Formula; Symmetry; Theory; Volume per atom [Å^3/atom]
Rb2LiBiO3; P21/m; ML-HSE; 21
Ca3Ba3Pd4; Amm2; ML-r²SCAN; 30
Ra2Eu(BO3)2; C2/m; ML-r²SCAN; 16
Ni2SbTe2; P-1; ML-r²SCAN; 22
La4ScSb5; I4/m; ML-r²SCAN+rVV10; 33
AgFe4Sb12; P2/m; ML-r²SCAN; 23
Cr8Mn3CuS16; R3m; ML-r²SCAN; 18
Mg5CaSrSiB3; C2; ML-r²SCAN; 20
TlCuK; Pnma; ML-r²SCAN; 28
AlAu2Ca2; Cmmm; ML-r²SCAN+rVV10; 23
Y2Pd3CuSi4; P-4m2; ML-r²SCAN; 17
Y4ZnS2; Cmcm; ML-r²SCAN+rVV10; 24
Li4PbO4; Cmcm; ML-r²SCAN; 11
SmBa2BTe5; Cmc2_1; ML-r²SCAN+rVV10; 35
Ru2Nb4Mn4Ti3K2O20; Pm; ML-r²SCAN; 12
Tl3Ca4; I4/mmm; ML-r²SCAN; 31